These calculated values have been blurred a little, so none is exact

compound, symmetry, case, theory, remark, result
zincblende GaAs, -, Be-on-Ga substitution neighboring an As vacancy (Be_Ga–V_As), approximate HSE06, v_As can rearrange into a lower defect, binding energy of the complex for neutral defects (positive means attraction) 1.64 eV
alpha-Al2O3, -, F-on-O substitution neighboring an O vacancy (F_O–V_O), approximate HSE06, -, binding energy of the complex for (F_O–V_O)•• from F_O• + V_O• (positive means attraction) 0.03 eV
monoclinic HfO2, -, S-on-O substitution neighboring a Sn-on-Hf substitution (S_O–Sn_Hf), approximate HSE06, a level of S_O–Sn_Hf may be missing, binding energy of the complex for (S_O–Sn_Hf)•••• from S_O•••• + Sn_Hf× (positive means attraction) 0.31 eV
zircon-type HfSiO4, I4_1/amd, "Ag hopping between interstitial positions, q = 0, unpaired electrons: 1", approximate r2SCAN, -, migration barrier along [0 0 1] 0.66 eV
zincblende ZnTe, F-43m, "diffusion of the Cl_Te-V_Te complex, q = +3", approximate HSE06, "The guest and the vacancy have formal charges of one sign, so they may repel, and be kept together only by the definition; The lowest form's or the saddle's largest moves, in the smaller cell and then in HSE06, add up to over 0.8 Å, so HSE06's value is less sure", 3D migration energy barrier Em 1.6 eV
HfZrO4, Pc, "Ti on Hf's site, an ordered alloy", approximate HSE06, -, trap level Et − Ev (+/0) 0.46 eV
cubic Y2O3, Ia-3, Al-on-Y substitution neighboring a Ge-on-Y substitution (Al_Y–Ge_Y), approximate HSE06, -, binding energy of the complex for (Al_Y–Ge_Y)′ from Al_Y× + Ge_Y′ (positive means attraction) 0.29 eV
wurtzite GaN, -, C-on-N substitution neighboring a C-on-N substitution (C_N–C_N), approximate HSE06, -, binding energy of the complex for (C_N–C_N)•• from C_N• + C_N• (positive means attraction) 2.17 eV
periclase (MgO), -, Na-on-Mg substitution neighboring a Mg vacancy (Na_Mg–V_Mg), approximate HSE06, -, binding energy of the complex for neutral defects (positive means attraction) 1.01 eV
4H-SiC, -, Ga-on-Si substitution neighboring a Ge-on-Si substitution (Ga_Si–Ge_Si), approximate HSE06, -, binding energy of the complex for (Ga_Si–Ge_Si)′ from Ga_Si′ + Ge_Si× (positive means attraction) 0.03 eV
fluorite CaF2, -, calcium divacancy (V_Ca–V_Ca), approximate HSE06, the host may rearrange around v_Ca–v_Ca(-2), binding energy of the complex for (V_Ca–V_Ca)′′ from V_Ca′ + V_Ca′ (positive means attraction) 1.4 eV
beta-Si3N4, -, O-on-N substitution neighboring Si on the N site (O_N–Si_N), approximate HSE06, some electrons of O_N–Si_N(-4) may be the host's own; O_N–Si_N(-4) may not be converged, trap level Et − Ev (2-/4-) 5.43 eV